Q: What does ML-HSE06+SOC give for In0.5625Al0.4375As0.5625P0.4375/SiGe (Ge content 40.625%), pseudomorphic on InP(001) (remark: this method failed a lab check)?
A: The conduction band discontinuity ΔEc (positive if higher in Si0.59375Ge0.40625) is -0.6 eV.

Task: estimate the ML-r2SCAN+rVV10 with HSE06 band edges result for Ag on the Mg site in monoclinic AgMgGaS3 (No. 8) (remark: further charges may be stable).
Answer: (0/1−) charge transition level above the VBM 0.6 eV

Task: estimate the ML-r2SCAN result for rhombohedral CaTi4Mn2(10-11) surface (No. 166).
Answer: E_vac − EF 3.1 eV

Task: estimate the ML model of a dielectric-dependent hybrid+SOC result for β-Al1.25In0.25Ga0.5O3/β-(Al0.75In0.25)2O3, pseudomorphic on β-AlIn0.25Ga0.75O3(010) (remark: this method failed a lab check).
Answer: valence band discontinuity ΔEv (positive if higher in β-Al1.25In0.25Ga0.5O3) 0.1 eV

Task: estimate the ML-r2SCAN+rVV10 result for the Cd(0001)/Al-terminated Ti3AlC2(0001) interface (remark: this method failed a lab check).
Answer: reversible work per unit area to separate the interface into two free surfaces 1.4 J/m2

Q: What does ML-r2SCAN+U and r2SCAN+U+rVV10 give for triclinic Hf4H14Br2O10Te2V2 (No. 2)?
A: The εs is 8.

Q: What does ML-r2SCAN+rVV10 give for Hf–Te–Se–S glass (20 at.% Hf, 61 at.% Te, 7 at.% Se and 12 at.% S) (remark: a learned potential made the glass)?
A: The formation energy per atom is -0.5 eV/atom.

Task: estimate the ML-PBEsol result for hexagonal Ac3Y3PtO12 (No. 186).
Answer: compression modulus 133 GPa

Q: What does ML-DD-r2SCANH with spin-orbit coupling give for tetragonal AgHg2AlS4 (No. 121)?
A: The estimated band gap is 1.7 eV.

Task: estimate the ML-r2SCAN+rVV10 result for orthorhombic BaAgAuS2 (No. 67).
Answer: ΔHf -1.1 eV/atom

Task: estimate the ML-r2SCAN+rVV10 result for orthorhombic K3BrCl2 (No. 71).
Answer: electron band mass 0.4 mₑ

Q: What does ML-HSE06+SOC give for In0.9375Al0.0625As0.875Sb0.125/Al0.375Ga0.625As0.8125Sb0.1875, pseudomorphic on GaAs(001) (remark: this method failed a lab check)?
A: The conduction band discontinuity ΔEc (positive if higher in Al0.375Ga0.625As0.8125Sb0.1875) is 0.8 eV.